A fitted model's guesses (not calculations):

crystal & symmetry & system & functional & remark & result \\
\hline
MAX-phase Zr$_2$InN (0001) on a cubic KBr (110) substrate & - & - & ML-r2SCAN+rVV10 with HSE06 band edges & this method failed a lab check & electron barrier height 0.77 eV \\
La$_3$IrZn & No. 69 & - & ML-r2SCAN & without LO-TO splitting & highest Γ-point phonon frequency 151 cm^-1 \\
HgGa2GeAs4 & Pmn21 & (110) surface & ML-r2SCAN & - & ionisation energy 5.05 eV \\
a-Ge$_{33}$Sb$_{18}$Se$_{49}$ & - & - & ML-r2SCAN+rVV10 & a learned potential made the glass & E-modulus 26.3 GPa \\
amorphous Sb96Ti4 oxynitride with 71% N & - & - & ML-r2SCAN+rVV10 & a learned potential made the glass & E-modulus 54 GPa \\
TaNb$_4$Po$_4$ & No. 87 & - & ML-PBEsol & - & bulk modulus K 62 GPa \\
ZnSnSbP & No. 9 & (130)-oriented surface & ML-r2SCAN+rVV10 & - & ionisation energy 4.93 eV \\
La3Al4Ga4Au & P31m & - & ML-r2SCAN+rVV10 & - & bulk modulus K 76 GPa \\